| crystal | space group | case | functional | antisite pair formation energy (nearby sites) [eV] |
|---|---|---|---|---|
| B20-type MnGe | - | Mn and Ge on each other's sites, charge: 0 | ML-r2SCAN | 1.8 |
| NdNbO4 | P-3m1 | Nb and Nd on each other's sites, charge: 0 | ML-r2SCAN | 3.5 |
| Zr5O4Ag | P4/mmm | Ag and O on each other's sites, charge: 0 | ML-r2SCAN | 2.5 |
| ZrSn4O10 | P-1 | Sn and Zr on each other's sites, charge: 0 | ML-r2SCAN | -0.1 |
| B4N | R-3m | B and N on each other's sites, charge: 0 | ML-r2SCAN | 2.0 |
| Pd4Pt3In | C2/m | In and Pt on each other's sites, charge: 0 | ML-r2SCAN | 0.2 |
| Ag2InAlSe4 | I-4 | Al and In on each other's sites, charge: 0 | ML-r2SCAN | 0.1 |
| ZrAlMg | P-62c | Mg and Al on each other's sites, charge: 0 | ML-r2SCAN | 0.9 |
| SrTa4O11 | P6322 | Sr and Ta on each other's sites, charge: 0 | ML-r2SCAN | 4.7 |
| Sr5Ge3 | I4/mcm | Sr and Ge on each other's sites, charge: 0 | ML-r2SCAN | 3.5 |
| InGaAs2 | I-42d | Ga and In on each other's sites, charge: 0 | ML-r2SCAN+rVV10 | 0.1 |
| Rh2MnSn | P-42m | Sn and Mn on each other's sites, charge: 0 | ML-r2SCAN | 0.7 |
| YbIn3 | Pm-3m | In and Yb on each other's sites, charge: 0 | ML-r2SCAN | 2.3 |
| AgSnTe2 | R-3m | Ag and Sn on each other's sites, charge: 0 | ML-r2SCAN+rVV10 | 0.3 |
| C2H7N11 | P-1 | H and C on each other's sites, charge: 0 | ML-r2SCAN | 0.9 |
| Sc2MnCuC | P4/mmm | Sc and C on each other's sites, charge: 0 | ML-r2SCAN | 5.7 |
| YFe4Ga2 | Pm | Fe and Ga on each other's sites, charge: 0 | ML-r2SCAN | 0.6 |
| C2H6SrN8O4 | C2/c | N and O on each other's sites, charge: 0 | ML-r2SCAN+rVV10 | 2.7 |
| Ca12Mo3WO24 | Pnma | Ca and Mo on each other's sites, charge: 0 | ML-r2SCAN | 3.3 |
| Ba3CaGe4O12 | I4mm | Ba and Ca on each other's sites, charge: 0 | ML-r2SCAN | 0.0 |
| Ba2Zn3Se5 | R3c | Ba and Se on each other's sites, charge: 0 | ML-r2SCAN+rVV10 | 5.5 |
| HgSr3Se4 | P-43m | Sr and Hg on each other's sites, charge: 0 | ML-r2SCAN+rVV10 | 1.2 |
| CaV2As2 | I4/mmm | Ca and As on each other's sites, charge: 0 | ML-r2SCAN | 5.0 |
| LuSb3S6 | R-3m | Sb and Lu on each other's sites, charge: 0 | ML-r2SCAN+rVV10 | 0.1 |